crystal  space group  system  functional  activation energy for migration [eV]
Mg3TaNb3CdO14  R3m  Mg migration by the vacancy mechanism, charge: 2, path: the easiest  ML-HSE06 on a learned potential's paths  2.01